Pb2InIrO6 [C2/m], (001) surface, from the bulk band edges | ML-HSE06 hybrid DFT | electron affinity 4.07 eV